A fitted model's guesses (not simulated directly):

compound	method	remark	predicted Eg (Tauc) [eV]
amorphous Ge17Se27Si18Te38	ML-r2SCAN with HSE06's shift	a learned potential made the glass; this method failed a lab check	1.02